Estimated by a model fitted to DFT

Formula	Symmetry	Case	Functional	Remark	Result
monoclinic ZrO2	P21/c	Ga on Zr's site next to Re on Zr's site	surrogate DFT-HSE06	shallow levels aren't counted	charge-state transition level (3+/2+) referenced to the VBM 0.22 eV
cubic Y<sub>2</sub>O<sub>3</sub>	Ia-3	selenium-for-oxygen substitution next to a carbon-for-oxygen substitution	surrogate DFT-HSE06	shallow levels aren't counted	charge-state transition level (0/-) referenced to the VBM 3.9 eV